A fitted model's guesses for real and hypothetical materials (not first-principles results).

| crystal | symmetry | system | method | remark | result |
|---|---|---|---|---|---|
| a-As11Ge11Se71Te7 | - | - | ML-r2SCAN with HSE06's shift | a learned potential made the glass; this method failed a lab check | predicted optical band gap E_g from the Tauc plot 1.48 eV |
| Ba3Sc2Cr2Bi2O5 | I4/mmm | Cr and Sc on each other's sites, charge: 0 | ML-r2SCAN | - | antisite pair formation energy (nearby sites) 2.15 eV |